Properties predicted by machine learning for real and hypothetical materials (not calculations):

ML-r²SCAN with hybrid band edges predicts that amorphous Ga2O3 on GaSb (remark: a learned potential made the glass; this method failed a lab check) has a conduction-band edge of Ga<sub>2</sub>O<sub>3</sub> above that of GaSb of 0.01 eV.
ML-DFT-r2SCAN gives La<sub>2</sub>CuMg<sub>3</sub>Ir<sub>2</sub>Pt in Amm2 an estimated bandgap of 0.00 eV.
ML-DFT-r2SCAN predicts that the ordered Sc<sub>2</sub>Ta<sub>0.75</sub>Nb<sub>2.25</sub>Ge<sub>3</sub> (001) surface in I4/mmm has a WF of 2.98 eV.
ML-r²SCAN+rVV10 predicts that the Ca<sub>3</sub>GaO (100) surface in Pm-3m has a WF of 2.66 eV.
ML-r²SCAN and r²SCAN+rVV10 predicts that CsAuI<sub>2</sub> in C2/m has an electronic part of the relative permittivity (ε<sub>el</sub>) of 3.46.
ML-DFT-r2SCAN predicts that a-Ge<sub>0.5</sub>Nb<sub>0.5</sub>O<sub>2.25</sub> (remark: a learned potential made the glass) has an ε<sub>s</sub> of 11.4.
ML-r²SCAN+rVV10 gives Mo-terminated Mo<sub>2</sub>B(001) covered by Pt<sub>3</sub>Sn(111) (remark: this method failed a lab check) a work of separation W<sub>sep</sub> of 4.60 J/m2.
ML-r²SCAN+rVV10 with HSE06 band edges predicts that substitutional Ag on the Cd site in CdGaSbSe in R3m (growth conditions giving the lowest defect formation energy) (remark: further charges may be stable) has a ΔH<sub>f</sub> (E<sub>F</sub> = E<sub>VBM</sub> + E<sub>g</sub>/2) of 0.38 eV.
ML-r²SCAN, quasi-harmonic to first order predicts that Sc<sub>4</sub>B<sub>3</sub>Pd<sub>4</sub>Pt<sub>9</sub> in P-6m2 has a mean linear thermal expansion coefficient at 300 K from r2SCAN of 9.8 ×10⁻⁶ K⁻¹.
ML-DFT-HSE06 predicts that ordered Sr<sub>0.5</sub>Ca<sub>0.5</sub>H<sub>2</sub> in Pnma has an estimated bandgap of 3.78 eV.
ML-r²SCAN with HSE06 band edges predicts that Sc5Si3 on AlN(000-1) (remark: this method failed a lab check) has a φ<sub>Bn</sub> of 2.36 eV.
ML-r²SCAN+rVV10 gives monolayer PdS<sub>2</sub> supported on HfN(100) an energy per unit area to separate the interface into unrelaxed slabs of 3.61 J/m2.
ML-r²SCAN+rVV10 predicts that HfSiO<sub>4</sub>(100) covered by K(110) (remark: this method failed a lab check) has a work of separation W<sub>sep</sub> of 0.54 J/m2.
ML-r²SCAN on a learned potential's paths gives Co migration by the vacancy mechanism in Zr2CoN in P63/mmc (path: the easiest) a migration energy ΔE<sub>m</sub> of 1.30 eV.
ML-r²SCAN+rVV10 predicts that C<sub>14</sub>H<sub>13</sub>NO<sub>3</sub>S in P-1 has an effective mass of electrons of 7.4 m0.
ML-HSE06+SOC gives GaPSb (Sb content 81.25%)/InAsP (P content 43.75%) on In<sub>0.625</sub>Al<sub>0.375</sub>As(001) (remark: this method failed a lab check) a valence-band edge of GaP<sub>0.1875</sub>Sb<sub>0.8125</sub> above that of InAs<sub>0.5625</sub>P<sub>0.4375</sub> of 0.67 eV.
ML-DFT-HSE06 predicts that the Mg<sub>2</sub>V<sub>2</sub>O<sub>7</sub> (1-10) surface in P-1 (from the bulk band edges) has an E<sub>vac</sub> − E<sub>VBM</sub> of 8.98 eV.
ML-r²SCAN+rVV10 predicts that the (11-20) surface of CuPdO3 in R3c has an E<sub>vac</sub> − E<sub>VBM</sub> of 6.61 eV.
ML-HSE06+SOC gives InAlAs (In content 50%)/GaAsSb (Sb content 25%) on GaP<sub>0.75</sub>Sb<sub>0.25</sub>(001) (remark: this method failed a lab check) a valence-band edge of In<sub>0.5</sub>Al<sub>0.5</sub>As above that of GaAs<sub>0.75</sub>Sb<sub>0.25</sub> of -0.51 eV.
ML-r²SCAN+rVV10 gives 6H SiC(0001)B on Pbca HfO2(011) (remark: this method failed a lab check) a work of separation W<sub>sep</sub> of 2.80 J/m2.
ML-DFT-r2SCAN gives amorphous SiO2/HfO2 with an oxide layer of 50% P and 50% Ca, at 10.9×10¹⁴ cations/cm² (remark: a learned potential made the glass; this method failed a lab check; the HfO2 is largely crystalline) a gate threshold voltage shift of -0.572 V.
ML-r²SCAN+rVV10 with HSE06 band edges predicts that the cubic YPt<sub>3</sub>(100)/tetragonal Bi<sub>2</sub>O<sub>2</sub>Te(112) interface (remark: this method failed a lab check) has a φ<sub>Bn</sub> of -0.42 eV.
ML-DFT-HSE06 gives substitutional La on the Hg site in ordered Mg<sub>0.5</sub>Hg<sub>0.5</sub>Te in I-42d (remark: further charges may be stable) a donor level (+/0) above E<sub>v</sub> of 1.62 eV.
ML-r²SCAN+rVV10 predicts that amorphous Sb16Si10Se74 (remark: a learned potential made the glass) has a Young's modulus of 15.0 GPa.
ML-DFT-r2SCAN predicts that the CaF<sub>2</sub> (111) surface in Pbcn (from the bulk band edges) has an E<sub>vac</sub> − E<sub>VBM</sub> of 8.69 eV.
ML-GW (G0W0@HSE06) gives As2Se2S in Pbcm an estimated bandgap of 1.61 eV.
ML-DFT-r2SCAN predicts that the ThRh<sub>3</sub>P<sub>2</sub> (20-21) surface in P6/mmm has a WF of 3.95 eV.
an ML model of a dielectric-dependent hybrid+SOC gives β-Al<sub>0.5</sub>In<sub>0.25</sub>Ga<sub>1.25</sub>O<sub>3</sub>/β-Al<sub>1.25</sub>In<sub>0.25</sub>Ga<sub>0.5</sub>O<sub>3</sub> on β-Al<sub>0.25</sub>Ga<sub>1.75</sub>O<sub>3</sub>(010) (remark: this method failed a lab check) a conduction-band edge of β-Al<sub>1.25</sub>In<sub>0.25</sub>Ga<sub>0.5</sub>O<sub>3</sub> above that of β-Al<sub>0.5</sub>In<sub>0.25</sub>Ga<sub>1.25</sub>O<sub>3</sub> of 0.53 eV.
ML-HSEsol predicts that LiAg<sub>4</sub>Zn<sub>7</sub>Cu<sub>4</sub>Te<sub>16</sub> in I-4 has a ΔH<sub>f</sub> of -0.30 eV per atom.
ML-r²SCAN+rVV10 gives K<sub>2</sub>UNp<sub>2</sub>S<sub>6</sub> in C2/m an estimated bandgap of 0.46 eV.
ML-DFT-r2SCAN predicts that Pd<sub>2</sub>As<sub>3</sub>S in Pm has a shear modulus μ of 42.4 GPa.
ML-GW (G0W0@r²SCAN) predicts that Ba<sub>2</sub>PF in Pmmn has an estimated bandgap of 1.89 eV.